HfNbMoZn (P4mm); ML-r2SCAN; interband imaginary permittivity ε″ at 3 eV: 21.6
Ba3PdAg2 (No. 123); ML-r2SCAN; interband imaginary permittivity ε″ at 3 eV: 8.7
CoVAs (No. 216); ML-r2SCAN; interband imaginary permittivity ε″ at 3 eV: 20.3
Sc5TiRu6 (No. 65); ML-r2SCAN; interband imaginary permittivity ε″ at 3 eV: 16.0
LaScBiSe (No. 160); ML-r2SCAN+rVV10; interband imaginary permittivity ε″ at 3 eV: 10.4
Ni5Sn2Ge12Pt6Rh9 (No. 121); ML-r2SCAN; interband imaginary permittivity ε″ at 3 eV: 14.5
Cu2AuGa (No. 225); ML-r2SCAN; interband imaginary permittivity ε″ at 3 eV: 12.5
MgV5Ni2Sn (Cmmm); ML-r2SCAN; interband imaginary permittivity ε″ at 3 eV: 20.2
Sc2Ir3Sn2 (R3m); ML-r2SCAN; interband imaginary permittivity ε″ at 3 eV: 12.6
In3Ga3Ir2Pd2 (No. 164); ML-r2SCAN; interband imaginary permittivity ε″ at 3 eV: 10.6
LaCuCaSi2 (No. 107); ML-r2SCAN; interband imaginary permittivity ε″ at 3 eV: 12.0
Lu3Mg4Ta2Cd4Co2 (No. 1); ML-r2SCAN; interband imaginary permittivity ε″ at 3 eV: 13.3
Ca3Al16Ir2Au8 (No. 12); ML-r2SCAN; interband imaginary permittivity ε″ at 3 eV: 13.7
LaZnIn2 (No. 63); ML-r2SCAN; interband imaginary permittivity ε″ at 3 eV: 15.5
Bi2TeBr (No. 166); ML-r2SCAN+rVV10; interband imaginary permittivity ε″ at 3 eV: 18.6
Ba6Sr6Zn5In5 (Cmc21); ML-r2SCAN; interband imaginary permittivity ε″ at 3 eV: 6.69
In2Ni3RhSn4 (No. 115); ML-r2SCAN; interband imaginary permittivity ε″ at 3 eV: 13.4
Ac4In8IrPt3 (No. 140); ML-r2SCAN; interband imaginary permittivity ε″ at 3 eV: 12.6
CuBIrAu4 (No. 65); ML-r2SCAN; interband imaginary permittivity ε″ at 3 eV: 11.6
Lu3Hf3Ti4Bi8 (No. 12); ML-r2SCAN+rVV10; interband imaginary permittivity ε″ at 3 eV: 15.5
Ba2Pd6AuP (C2/m); ML-r2SCAN; interband imaginary permittivity ε″ at 3 eV: 10.7
SrCaAu2Ge2 (No. 164); ML-r2SCAN; interband imaginary permittivity ε″ at 3 eV: 8.1
Y2ZnCu4Ag2Sn4 (No. 1); ML-r2SCAN; interband imaginary permittivity ε″ at 3 eV: 15.3
Ti9In2Al (Pmmm); ML-r2SCAN; interband imaginary permittivity ε″ at 3 eV: 13.3